CaMnGaP3O12 (Cmc21) | ML-HSE06 hybrid DFT | electronic dielectric constant 3.02
InNaK2As2 (Ibam) | ML-HSE06 hybrid DFT | electronic dielectric constant 6.58
Mn4BeS5 (R3m) | ML-HSE06 hybrid DFT | electronic dielectric constant 5.10
PbAlO4Bi (Pnma) | ML-HSE06 hybrid DFT | electronic dielectric constant 4.82
Be4MgSe2S3 (Cmc21) | ML-HSE06 hybrid DFT | electronic dielectric constant 4.84
ScAl6Sb3O15F6 (P-1) | ML-HSE06 hybrid DFT | electronic dielectric constant 3.00
lanthanum oxyorthosilicate (La2SiO5) (Cmcm) | ML-r2SCAN meta-GGA | electronic part of the relative permittivity at the r²SCAN level 3.51
Fe4Ta2O9 (P-1) | ML-r²SCAN+U and HSE06 | electronic dielectric constant 4.54
Ru8Dy4Sr3Ba9O36 (R3m) | ML-HSE06 hybrid DFT | electronic dielectric constant 5.94
HfSi2SnHg2Te10 (P4/mmm) | ML-HSE06, on the structure from r²SCAN+rVV10 | high-frequency dielectric constant (HSE06) 11.6
SrY2Ta2O9 (I4/mmm) | ML-HSE06 hybrid DFT | electronic dielectric constant 4.16
barium tantalum oxynitride (BaTaO2N) (Immm) | ML-HSE06, on the structure from r²SCAN+U | electronic dielectric constant 6.34
TlKRb2F6 (C2/m) | ML-HSE06 hybrid DFT | electronic dielectric constant 2.05
K2Cs2TeO5 (P42/mnm) | ML-HSE06 hybrid DFT | electronic dielectric constant 2.80
TlIn5Hf2Sc8O24 (R-3) | ML-r2SCAN meta-GGA | electronic part of the relative permittivity at the r²SCAN level 4.27
VYCa2O6 (P21/c) | ML-r2SCAN meta-GGA | electronic dielectric constant 5.39
HgLiAsO4 (C2) | ML-r2SCAN meta-GGA | electronic part of the relative permittivity at the r²SCAN level 3.56
TiZr3Ge4O12 (Pm) | ML-HSE06 hybrid DFT | electronic dielectric constant 4.71
Cu6Ti3Ba4Rb6O19 (Pm) | ML-HSE06, on the structure from r²SCAN+U | electronic dielectric constant 3.88
Hf6CeSrN10 (Pmm2) | ML-r2SCAN meta-GGA | electronic dielectric constant 8.9
Tl2Li2GeS4 (C222) | ML-r2SCAN meta-GGA | electronic dielectric constant 5.92
CsRbGa2TaO5(VO4) (Pm) | ML-r2SCAN meta-GGA | electronic part of the relative permittivity at the r²SCAN level 3.05
Mo4SmNdPr2N12 (R3) | ML-r²SCANh | electronic dielectric constant 9.8
silver molybdate (Ag2MoO4) (Cmcm) | ML-r2SCAN meta-GGA | electronic part of the relative permittivity at the r²SCAN level 4.62
Re5Y3O22 (R-3) | ML-r²SCAN0 | electronic dielectric constant 2.54
CaBaS2 (P-62m) | ML-r2SCAN meta-GGA | electronic dielectric constant 4.59
BiGeSe4 (P2/c) | ML-HSE06 hybrid DFT | electronic dielectric constant 9.2
Be2ZnV2O8 (P21/c) | ML-HSE06 hybrid DFT | electronic dielectric constant 3.64
RbKTeO4 (C2) | ML-r2SCAN meta-GGA | electronic dielectric constant 2.52
Tl3MnCl5 (I4/mcm) | ML-HSE06 hybrid DFT | electronic dielectric constant 3.90
Ga2ZnTeO6 (Cmcm) | ML-r2SCAN meta-GGA | electronic part of the relative permittivity at the r²SCAN level 4.10
Fe4Se3O3 (R-3) | ML-r2SCAN meta-GGA | electronic part of the relative permittivity at the r²SCAN level 13.2